# A fitted model's guesses for materials that may not exist

Within ML-r2SCAN, Bi8Ga2KNa [Pnma] is found to have a mean κ_lat at 300 K with no phonon–isotope scattering (r2SCAN phonon BTE) of 0.46 W/(m·K).
Within ML-r²SCAN+rVV10, PbGe3Se4 [Pm] is found to have a mean κ_lat at 300 K with no phonon–isotope scattering (r2SCAN phonon BTE) of 1.74 W/(m·K).
Within ML-r²SCAN+rVV10, CdSe2Zn [Pmn21] is found to have a mean κ_lat at 300 K with no phonon–isotope scattering (r2SCAN phonon BTE) of 5.2 W/(m·K).
GeO6SrTe [P312] (for T = 300 K) was studied in ML-r2SCAN, where its lattice thermal conductivity without isotope scattering equals 10.2 W/(m·K).
Within ML-r²SCAN+rVV10, ZrSnTe4 [Cmc21] (at 300 K) is found to have a lattice thermal conductivity without isotope scattering of 2.74 W/(m·K).
Within ML-r²SCAN+rVV10, AgLaTe2 [P2/m] (temperature: 300) is found to have a mean κ_lat at 300 K with no phonon–isotope scattering (r2SCAN phonon BTE) of 1.00 W/(m·K).
Al3Cs3OSe5 [P-1] (for T = 300 K) was studied in ML-r2SCAN, where its lattice thermal conductivity without isotope scattering equals 0.44 W/(m·K).
Ac6UO12 [C2/m] was studied in ML-r2SCAN, where its mean κ_lat at 300 K with no phonon–isotope scattering (r2SCAN phonon BTE) equals 3.9 W/(m·K).
Within ML-r²SCAN+rVV10, GeSb2Zn [I-42d] (for T = 300 K) is found to have a lattice thermal conductivity without isotope scattering of 17.4 W/(m·K).
Ga2Se2Te [I41md] (for T = 300 K) was studied in ML-r²SCAN+rVV10, where its lattice thermal conductivity without isotope scattering equals 3.16 W/(m·K).
PrRbSe2 [R-3m] was studied in ML-r2SCAN, where its mean κ_lat at 300 K with no phonon–isotope scattering (r2SCAN phonon BTE) equals 2.98 W/(m·K).
Within ML-r2SCAN, BGaLi2S4 [I-4] is found to have a mean κ_lat at 300 K with no phonon–isotope scattering (r2SCAN phonon BTE) of 12.5 W/(m·K).